Estimates, from a fitted model

Table. ML-estimated volume modulus [GPa].
BiMn0.5Al0.5O3: 100
V2Rb2S3O12: 30
BrCl: 7.5
MgH: 43
Cr3Ba2K2O12: 39
Gd2Si3: 90
Bi2AlTe4: 33
Co3Ni2Nd: 130